1. CsCdScO3 (space group Cmcm, no. 63): ML-r2SCAN shear modulus 28.7 GPa